Surrogate-model predictions

Alᵢ diffusion in Si (3+ charge state) was studied in ML-predicted r2SCAN, where its migration barrier equals 1.09 eV. Within surrogate r2SCAN, V_Si-mediated Hf_Si diffusion in 4H-CSi (1+ charge state) is found to have a migration barrier of 5.46 eV.